Q: What does an ML model of a learned potential give for amorphous Si13.7Sr8.6Ta7.6Al6.1O64?
A: The mass per unit volume is 4.19 g/cm³.